Machine-learning estimates, not calculations

film of WN (0001) on KAlF₄ (102) by ML-r2SCAN+rVV10 (remark: this method failed a lab check: work of separation) → work of separation per unit area 0.57 J/m^2
Fm-3m Li2Se(111) on Fm-3m GeTe(111) by ML-r2SCAN+rVV10 → work of separation per unit area 0.46 J/m^2